Throughout this document, values are a machine-learned model's estimates of what the named functional would produce, not calculations or measurements. Some random noise has been added.

Entry for the first-neighbour pair formed by the Ga-on-Ge substitution and a single Fe interstitial in SiGe, ordered as zinc blende (the real alloy is random): surrogate HSE06 complex binding energy (sum of the two neutral formation energies minus that of the neutral pair) = 1.1 eV.
Our surrogate r2SCAN estimate of the relaxed film-substrate work of separation for an overlayer of Ir(111) on rock salt-type TiN(110) with 6.3e14 atoms/cm² of Cr at the buried interface (remark: not checked against measurements) is about 4.9 J/m².
For a system consisting of the nearest-neighbour pair of Na on the Si sublattice and the N-on-Ge substitution in SiGe, ordered as zinc blende (the real alloy is random), the surrogate HSE06 neutral-pair binding energy is 3.07 eV.
With the surrogate HSE06 functional, the association energy (energy released on pairing, with all species neutral) for substitutional Re on the Ge site and substitutional Mg on neighbouring sites in Ge (Fd-3m) works out to 1.00 eV.
The binding energy (neutral pair relative to its separate neutral parts, positive if bound) obtained with surrogate HSE06 for the Hf-on-Mo substitution and As occupying one Se site in adjacent positions in the monolayer MoSe2 lattice is 1.00 eV.
The neutral complex binding energy that surrogate HSE06 assigns to the Cu-on-Si substitution directly beside a single Si vacancy in SiGe, ordered as zinc blende (the real alloy is random) is 1.5 eV.
Within surrogate HSE06, the attachment energy (one extra neutral interstitial joining a neutral cluster, positive if bound) for an interstitial Pd atom attached to a monovacancy with one Al substituted in its first shell in silicon comes to about 3.5 eV.
Surrogate r2SCAN+rVV10 puts the relaxed separation work (lower of the values for leaving the impurity on the film or on the substrate) for TiN(001) in contact with SiO2(001) (α-cristobalite structure) across an interface containing C at 0.30 monolayer coverage (remark: this method failed a lab check: a work of adhesion's change between two substrates) at about 0.5 J/m2.
In surrogate r2SCAN+rVV10, the separation energy per unit area (after relaxation, impurity kept on the side that minimizes the energy) associated with ZrSiO4(101) (zircon structure) covered first with 9.3e14 atoms/cm² of F and then with Rh(001) (remark: this method failed a lab check: a work of adhesion's change between two substrates) is 0.8 J/m².
The sequential binding energy (energy with which the preformed neutral cluster holds one further neutral interstitial) obtained with surrogate HSE06 for interstitial S trapped by the vacancy-centred Zn4V cluster in silicon is about 4.55 eV.
For reference, the surrogate r2SCAN segregation energy (final minus initial energy as the dopant leaves the semiconductor interior for the best interface site) for the Mo_i defect placed at the Cr-on-Ge(111) interface (remark: an idealized interface) is about -2.4 eV.
